To the reader: each result here is what a machine-learned model estimates the named functional would give, not a calculation or measurement. Some random noise has been added.

Density functional theory with ML-HSE06 puts the binding energy Eb for neutral defects (isolated defects minus complex) for interstitial Al next to interstitial H in wurtzite AlN (P63mc) at 0.6 eV.
According to ML-HSE06, the sequential binding energy (energy with which the preformed neutral cluster holds one further neutral interstitial) for Si-I containing an extra F atom between lattice sites attached to a complex of one vacancy and three S on adjoining lattice sites equals about 3.4 eV.
For the complex binding energy (neutral defects, > 0 is attractive) of a nearest-neighbor Se_O–N_O pair in C-type yttrium oxide, ML-HSE06 yields 0.3 eV.
For the impurity-modified work of separation for a layer of Bi (0001) on a substrate of Nb$_{2}$O$_{5}$ (111) with 1.4e15 S atoms per square centimetre sandwiched between them (remark: not checked against measurements), the ML-r²SCAN value is about 0.05 J m-2.
Next is the Sc(i)-Pt(Ge) associate in zinc-blende Si0.5Ge0.5 (#216, alloy in an ordered configuration), where ML-HSE06 puts the Eb (energy cost of separating the pair) for neutral pair from neutral constituents at 1.94 eV.
The ML-HSE06 result for the pair binding energy (neutral charge states, negative if unbound) of an added F atom on top of the layer in the first coordination shell of Zr substituting for W in monolayer WS$_{2}$ is 1.4 eV.
ML-r²SCAN relaxed adhesion energy (work per area to split the interface, minimized over which surface keeps the impurity) for a film of Cr (110) on TiB (210) with 0.58 ML of Cl at the interface (remark: not checked against measurements): 0.4 J m-2.
The entry for the Ga-on-Si substitution where NiGa meets SiGe (001) (remark: an idealized interface) records the ML-r²SCAN interfacial segregation energy as -0.7 eV.
What does ML-r²SCAN give for the relaxed work of separation (impurity left on the energetically preferred surface) of V (110) in contact with rutile-structured TiO$_{2}$ (100) across an interface containing S at 6.2 atoms per nm² (remark: not checked against measurements)? 0.5 J m-2.
At the ML-HSE06 level, the binding energy (positive means attraction) for neutral defects for the nitrogen–tungsten complex (N_i–W_i) in zinc telluride (F-43m) is about 4.45 eV.
Note on an interface holding Cl at an areal density of 12.1 nm^-2 between Al$_{3}$Sc (111) and B-terminated VB$_{2}$ (0001) (remark: this method has passed no lab check, and failed one on pairs that react): relaxed adhesion energy (work per area to split the interface, minimized over which surface keeps the impurity) with ML-r²SCAN+rVV10 is about 0.2 J m-2.
Property: binding energy (positive if they attract) (between neutral defects); system: Mg on Si's site next to interstitial Pd in diamond cubic Si (Fd-3m); ML-HSE06 value: 1.9 eV.
